# Learned estimates of DFT results for real and hypothetical materials (not first-principles results)

With ML-r2SCAN+rVV10, we obtain for MgSb2Te4 in R-3m a compressional wave velocity of 3.2 km s⁻¹.
Calculations on Mo$_{2}$CrB$_{2}$ in P4/mbm, #127 with ML-r²SCAN yield a compressional wave velocity of 8.3 km s⁻¹.
With ML-r²SCAN, we obtain for Ba3Ta6Sn4O26 in P-62m a compressional wave velocity of 5.6 km s⁻¹.
Calculations on CuAu$_{6}$Zn in P4/mmm, #123 with ML-r²SCAN yield a compressional wave velocity of 3.2 km s⁻¹.
With ML-r²SCAN, we obtain for Ba$_{4}$Al$_{3}$P$_{5}$ in P-6m2, #187 a compressional wave velocity of 4.8 km s⁻¹.
Calculations on Zr4V2O9 in Cc with ML-r2SCAN+U yield a compressional wave velocity of 7.1 km s⁻¹.
With ML-r²SCAN, we obtain for HfZrZnAs in Cmcm, #63 a compressional wave velocity of 5.0 km s⁻¹.
With ML-r2SCAN+U, we obtain for ZnHgSnF6 in P-31c a compressional wave velocity of 3.5 km s⁻¹.
Calculations on Sr$_{2}$Si$_{3}$InGe$_{4}$ in P-4m2, #115 with ML-r²SCAN yield a compressional wave velocity of 4.1 km s⁻¹.
With ML-r²SCAN, we obtain for RbCdAu$_{3}$(CN)$_{6}$ in P312, #149 a compressional wave velocity of 2.7 km s⁻¹.
With ML-r²SCAN, we obtain for Ti2Cu2In in P4/mbm a compressional wave velocity of 5.6 km s⁻¹.
Calculations on Ti2GaNi2BPt6 in P6/mmm with ML-r²SCAN yield a compressional wave velocity of 4.8 km s⁻¹.
With ML-r²SCAN, we obtain for Ta4IrSb in I422 a compressional wave velocity of 4.6 km s⁻¹.
With ML-r²SCAN, we obtain for CaLa$_{2}$NiS$_{5}$ in I4/mcm, #140 a compressional wave velocity of 4.9 km s⁻¹.
Calculations on Rb$_{2}$K$_{2}$ZrPo$_{4}$ in Pnma, #62 with ML-r²SCAN yield a compressional wave velocity of 2.1 km s⁻¹.
With ML-r²SCAN, we obtain for BaCaCr$_{2}$As$_{2}$ in P-3m1, #164 a compressional wave velocity of 4.4 km s⁻¹.
With ML-r²SCAN, we obtain for V$_{2}$Zn$_{2}$Mo$_{3}$ in C2/m, #12 a compressional wave velocity of 5.8 km s⁻¹.
Calculations on Ca$_{6}$MnZn in I4/mmm, #139 with ML-r²SCAN yield a compressional wave velocity of 4.4 km s⁻¹.
With ML-r²SCAN, we obtain for Ge$_{5}$ZnAl$_{4}$ in P4/mmm, #123 a compressional wave velocity of 4.8 km s⁻¹.
With ML-r2SCAN+U, we obtain for HfZnFe$_{4}$Ni$_{3}$O$_{12}$ in F-43m, #216 a compressional wave velocity of 6.8 km s⁻¹.
With ML-r2SCAN+rVV10, we obtain for SnTeS$_{4}$ in R3m, #160 a compressional wave velocity of 3.6 km s⁻¹.
With ML-r²SCAN, we obtain for MnMoN$_{2}$ in Pbcm, #57 a compressional wave velocity of 7.6 km s⁻¹.
With ML-r²SCAN, we obtain for ZrRhPtZn in I-4m2, #119 a compressional wave velocity of 4.9 km s⁻¹.
Calculations on Sr$_{7}$Al$_{17}$Zn$_{7}$Cr$_{12}$Si$_{21}$ in R-3m, #166 with ML-r²SCAN yield a compressional wave velocity of 6.6 km s⁻¹.
Calculations on Al$_{4}$AgBiTe$_{4}$S$_{4}$ in P-1, #2 with ML-r²SCAN yield a compressional wave velocity of 3.2 km s⁻¹.
Calculations on Th$_{3}$Y$_{3}$MgS$_{8}$ in R-3m, #166 with ML-r²SCAN yield a compressional wave velocity of 5.1 km s⁻¹.
Calculations on Pb$_{2}$UCaO$_{8}$ in P2$_{1}$/c, #14 with ML-r²SCAN yield a compressional wave velocity of 4.7 km s⁻¹.
Calculations on Fe$_{5}$Ru$_{6}$Si in P2/m, #10 with ML-r²SCAN yield a compressional wave velocity of 6.3 km s⁻¹.
Calculations on In$_{2}$PtAg$_{3}$ in P-6m2, #187 with ML-r²SCAN yield a compressional wave velocity of 3.6 km s⁻¹.
With ML-r²SCAN, we obtain for TiCoIrGa in I-4m2, #119 a compressional wave velocity of 5.5 km s⁻¹.
Calculations on Sc$_{4}$PtAu in F-43m, #216 with ML-r²SCAN yield a compressional wave velocity of 4.2 km s⁻¹.
Calculations on SrY$_{2}$Se$_{4}$ in Pnma, #62 with ML-r2SCAN+rVV10 yield a compressional wave velocity of 4.4 km s⁻¹.